Predictions of a model fitted to DFT (not calculations).

Al6 C9 Zr5 [R3̄m, No. 166]; ML-DFT (r2SCAN); daylight through a 10 nm film: 48.1 %